Formula	Symmetry	System	Functional	Remark	Result
Li₅NbO₅	C2/c	-	ML-r2SCAN	-	effective hole mass 3.09 m0
SrMg₂N₂(0001) (P3̄m1) deposited on LuVO₄(100) (I4₁/amd)	-	-	ML-r2SCAN+rVV10	this method failed a lab check	ideal work of separation 0.98 J m⁻²
Ca₈O₁₆PbZn₇	Cm	Pb antisite on the Zn site (PbZn)	ML-HSE06	further charges may be stable	(0/−1) level relative to the valence band maximum 2.68 eV
Ge₂HN₃(130) surface	Cmc2₁	-	ML-r2SCAN+rVV10	-	ionization potential (IP) 5.98 eV
β-Al1.5Ga0.5O3/β-Ga2O3 on β-Al1.25Ga0.75O3(001)	-	-	an ML model of a dielectric-dependent hybrid with spin–orbit coupling	this method failed a lab check	CBO (β-Ga₂O₃ − β-Al₁.₅Ga₀.₅O₃) -1.43 eV
technetium	P6/mmm	silicon dissolved at low concentration	ML-r2SCAN	-	E_sol relative to the pure solute element -0.82 eV
F-43m GaP(110) on P63/mmc WSe2(0001)	-	-	ML-r2SCAN+rVV10 with HSE06 band edges	-	VBO (GaP − WSe₂) -0.67 eV
1L SnS in contact with Hf(0001)	-	-	ML-r2SCAN+rVV10 with HSE06 band edges	this method failed a lab check	electron Schottky barrier 1.08 eV
amorphous Mo49Hf32Y19 oxynitride with 43% N	-	-	ML-r2SCAN	a learned potential made the glass	εs 22.9
Ir₂O₇Sr₂	Imma	-	ML-r2SCAN	-	predicted energy gap 0.00 eV
Br₃I₃NpZn	Aea2	-	ML-r2SCAN+rVV10	-	electron band mass 18.7 m0
interface between Na(110) and Si₂N₂O(110)	-	-	ML-r2SCAN+rVV10 with HSE06 band edges	-	electron Schottky barrier 3.15 eV
MgO₄Sr₃	R3m	-	ML-HSE06	-	predicted energy gap 4.01 eV
CeSi	Pnma	-	ML-r2SCAN	-	free-carrier plasma frequency 1.90 eV
Ge₂₅S₃₆Se₃₉ glass	-	-	ML-r2SCAN+rVV10	a learned potential made the glass	elastic modulus 12.7 GPa
monolayer GeS on TiN(110)	-	-	ML-r2SCAN+rVV10	-	rigid work of separation 3.38 J m⁻²
interface between Re(0001) and Sc₂O₃(110)	-	-	ML-r2SCAN+rVV10 with HSE06 band edges	-	electron Schottky barrier 2.08 eV
calcium molybdate(001) surface	I4₁/a	-	ML-r2SCAN+rVV10	-	ionization potential (IP) 7.77 eV
CoF₉K₃MgZn	P3̄m1	-	ML-r2SCAN+U+rVV10	-	modulus of rigidity 38.8 GPa
CoNiRh	P6₃/mmc	-	ML-r2SCAN	-	bulk modulus B0 227 GPa
amorphous tantalum sodium oxide (Na/(Ta+Na) = 0.22)	-	-	ML-r2SCAN	a learned potential made the glass	εs 17.2
MnNi₅Se₈	F4̄3m	-	ML-r2SCAN, quasi-harmonic to first order	-	mean linear thermal expansion coefficient at room temperature from r2SCAN 10.2 ×10⁻⁶ K⁻¹
S₁₆Se₆₂Si₂₂ glass	-	-	ML-HSE06	a learned potential made the glass	predicted band gap (tail states excluded) 2.85 eV
aluminum	-	vanadium dissolved at low concentration	ML-r2SCAN	-	E_sol relative to the pure solute element -0.74 eV